Estimated by a model fitted to DFT

With ML-r2SCAN+rVV10, we obtain for Pm3̄m KNiF₃(100)/Pnnm CaCl₂(010) a work of separation W_sep of 0.65 J/m2.

Calculations on P6₃/mmc Ru(0001)/C2/m Nb₆C₅(111̄) with ML-r2SCAN+rVV10 yield a work of separation W_sep of 4.09 J/m2.

Calculations on P2₁2₁2₁ BaSiO₃(001)/I4̄2m Cu₂CdGeTe₄(110) with ML-r2SCAN+rVV10 yield a work of separation W_sep of 0.41 J/m2.

Calculations on Cmcm HfGe₂(021)/Pm3̄m YB₆(110) with ML-r2SCAN+rVV10 yield a work of separation W_sep of 2.13 J/m2.